CaBi2HfO6 [R3], 300 K; ML-r2SCAN meta-GGA; median speed (heat carriers): 2.12 km/s
LiTlS2 [R-3m], 300 K; ML-r2SCAN meta-GGA; median speed (heat carriers): 2.15 km/s
CaTeO4 (calcium tellurate) [Imma], 300 K; ML-r2SCAN+U; median speed (heat carriers): 3.18 km/s
CuGaTeSe [I2_12_12_1], 300 K; ML-r2SCAN meta-GGA; median speed (heat carriers): 2.14 km/s
BaNa3CaZnP3 [Cmcm], 300 K; ML-r2SCAN+rVV10; median speed (heat carriers): 2.48 km/s
Sc2FeAsO7 [Imma], 300 K; ML-r2SCAN+U; median speed (heat carriers): 4.08 km/s
LiZnPS4 (lithium zinc thiophosphate) [I-4], 300 K; ML-r2SCAN+rVV10; median speed (heat carriers): 2.56 km/s
NaSr3NbO6 [R-3c], 300 K; ML-r2SCAN meta-GGA; median speed (heat carriers): 3.10 km/s
Mn4P6N12Cd [I4_1md], 300 K; ML-r2SCAN meta-GGA; median speed (heat carriers): 3.70 km/s
K3Ca5H3F10 [Pnma], 300 K; ML-r2SCAN meta-GGA; median speed (heat carriers): 2.86 km/s
K6Te2SeO12 [Pna21], at 300 K; ML-r2SCAN+rVV10; median speed (heat carriers): 1.81 km/s
Sr3MnSb2O9 [P4_122], 300 K; ML-r2SCAN+U; median speed (heat carriers): 2.80 km/s
Ag3VTe2S2 [Cmm2], at 300 K; ML-r2SCAN+rVV10; median speed (heat carriers): 1.31 km/s
Ba3Se2O9 [P6_3/mmc], 300 K; ML-r2SCAN meta-GGA; median speed (heat carriers): 2.26 km/s
NaAl4Rh3Se10S [I2_12_12_1], 300 K; ML-r2SCAN meta-GGA; median speed (heat carriers): 2.19 km/s
CsNa2Mg2SiF11 [P2_1], 300 K; ML-r2SCAN meta-GGA; median speed (heat carriers): 2.09 km/s
Cd2BeTe3 [Cc], 300 K; ML-r2SCAN+rVV10; median speed (heat carriers): 1.75 km/s
CeMnAsO [P4/nmm], 300 K; ML-r2SCAN meta-GGA; median speed (heat carriers): 2.30 km/s
SrCaS2 [P-62m], at 300 K; ML-r2SCAN+rVV10; median speed (heat carriers): 2.83 km/s
Ba2Al2Se5 [C2/c], at 300 K; ML-r2SCAN+rVV10; median speed (heat carriers): 1.65 km/s
CdAu2O4 [I4_1/amd], 300 K; ML-r2SCAN meta-GGA; median speed (heat carriers): 2.22 km/s
PdSi7O16 [C2], 300 K; ML-r2SCAN meta-GGA; median speed (heat carriers): 2.91 km/s
LaYHf3Zr3O15 [Amm2], 300 K; ML-r2SCAN meta-GGA; median speed (heat carriers): 3.11 km/s
Na2LiGa6Ag3S12 [I-4], at 300 K; ML-r2SCAN+rVV10; median speed (heat carriers): 1.78 km/s
CaY2Se2S2 [P3], 300 K; ML-r2SCAN meta-GGA; median speed (heat carriers): 2.40 km/s
YHo3Se6 [P2_1/m], 300 K; ML-r2SCAN meta-GGA; median speed (heat carriers): 1.89 km/s
CaY2VO6 [P1], 300 K; ML-r2SCAN+U; median speed (heat carriers): 3.57 km/s
Sr2As2O7 [Imma], at 300 K; ML-r2SCAN meta-GGA; median speed (heat carriers): 3.39 km/s
BaNaScSe3 [P2_1/m], 300 K; ML-r2SCAN meta-GGA; median speed (heat carriers): 1.98 km/s
Rb3GdZnSn2S6 [Pm], 300 K; ML-r2SCAN+rVV10; median speed (heat carriers): 1.76 km/s
BaHCl (barium hydride chloride) [P4/nmm], 300 K; ML-r2SCAN meta-GGA; median speed (heat carriers): 1.89 km/s
Ca6NiH12Ir2 [P21/c], at 300 K; ML-r2SCAN meta-GGA; median speed (heat carriers): 2.46 km/s